Estimates only: a machine-learned model predicted what each named method would give, and no value below is a calculation or measurement. Some random noise has been added.

The surrogate HSE06 stepwise interstitial binding energy for the Zr interstitial added to a vacant site bordered by four Bi in substitutional positions in diamond cubic Si (Fd-3m) (remark: all defects neutral) is 0.50 eV.
The surrogate r2SCAN prediction for the interface segregation energy (referenced to the dopant inside the semiconductor, negative if the best interface site attracts it) of the Be_Ge substitutional defect at the Ge (111) face beneath a layer of Ni<sub>3</sub>Ge (remark: an idealized interface) is -0.3 eV.
For Zr<sub>5</sub>Ge<sub>3</sub> on Si (001) with an interstitial Ti atom at the interface (remark: an idealized interface), the dopant segregation energy (positive if the dopant prefers the semiconductor interior to every interface site) at the surrogate r2SCAN level of theory is about -2.97 eV.
Checked the surrogate HSE06 interstitial binding energy (relative to the existing neutral cluster and a distant neutral interstitial, positive if bound) for an interstitial Ag atom added to a complex of one vacancy and two As on adjoining lattice sites in Ge and got 3.53 eV.
Note on the Nb (110)/NbB (111) (CrB type) stack with Zr impurities at 2.4e14 cm⁻² between the layers (remark: not checked against measurements): relaxed separation work (lower of the values for leaving the impurity on the film or on the substrate) with surrogate r2SCAN is about 3.26 J m-2.
The surrogate HSE06 prediction for the attachment energy (one extra neutral interstitial joining a neutral cluster, positive if bound) of Al at an interstitial site attached to the dopant-decorated vacancy Al3V in diamond-cubic germanium is 3.54 eV.
Going by surrogate r2SCAN, the best-site segregation energy for a single Al interstitial at the interface of Ge (001) with an overlayer of Yb<sub>3</sub>Ge<sub>5</sub> (remark: an idealized interface) should be -2.0 eV.
Note that the surrogate r²SCAN+rVV10 work of separation (relaxed separated slabs minus the joined interface, per unit area, with the impurity on its preferred side) for a layer of RuAl (110) on a substrate of YOF (0001) (rhombohedral oxyfluoride type) with 0.38 ML of N sandwiched between them (remark: this method failed a lab check: a work of adhesion's change between two substrates) is 0.5 J m-2.
As for a Fe–Mn defect pair (Fe_i–Mn_Ge) in diamond-cubic Ge (Fd-3m, No. 227), the binding energy (positive if they attract) (between neutral defects) with surrogate HSE06 comes out at 2.09 eV.
Estimated segregation energy (best interface site versus semiconductor bulk, negative values favour pile-up) for S occupying one Ge site located at the Ge (110)/ZrVSi (relaxed from COD 9008332) boundary (remark: an idealized interface) (surrogate r2SCAN): -4.0 eV.
If you need the work of separation (relaxed separated slabs minus the joined interface, per unit area, with the impurity on its preferred side) for the Cu (111)/Ti-terminated TiB<sub>2</sub> (0001) (aluminium diboride type) junction incorporating 5.6e14 atoms/cm² of H (remark: this method has passed no lab check, and failed one on pairs that react), surrogate r²SCAN+rVV10 gives 3.22 J m-2.
Surrogate r²SCAN+rVV10 predicts the work of separation (relaxed, with the impurity staying on whichever surface gives the lower energy) for an overlayer of Pd (111) on ZnO (11-20) (wurtzite type) with 4.6 atoms/nm² of Cl at the buried interface (remark: this method failed a lab check: a work of adhesion's change between two substrates) to be 0.5 J m-2.
Our surrogate r2SCAN estimate of the relaxed work of separation (cost per unit area of detaching the film, with the impurity on the more favourable face) for the interface between Pd (111) and HfO<sub>2</sub> (210) (polar orthorhombic hafnia structure) containing 2.6 atoms of S per square nanometre (remark: not checked against measurements) is 0.6 J m-2.
Surrogate HSE06 | the complex formed when H at an interstitial site joins a vacant site bordered by four Sb in substitutional positions in diamond-cubic germanium | attachment energy (one extra neutral interstitial joining a neutral cluster, positive if bound) | 1.5 eV
Next is an interstitial vanadium atom at the Nb<sub>5</sub>Si<sub>3</sub>/SiGe (001) interface (remark: an idealized interface), where surrogate r2SCAN puts the dopant segregation energy (best interface site relative to the semiconductor interior, negative if the interface is preferred) at -2.2 eV.
The surrogate r2SCAN prediction for the interface segregation energy (referenced to the dopant inside the semiconductor, negative if the best interface site attracts it) of substitutional P at the junction of PdGa (relaxed from COD 8103055) and Si (110) (remark: an idealized interface) is about -0.86 eV.
